# Properties predicted by machine learning for possibly hypothetical materials (not calculations)

Calculations on Sc3Al4Sn2 [P-62m] with ML-r2SCAN meta-GGA yield a rigidity modulus of 42.0 GPa.